lead(111) on a sodium tantalate (010) substrate / ML-r2SCAN+rVV10 with HSE06 band edges / φ$_{Bn}$: 0.5 eV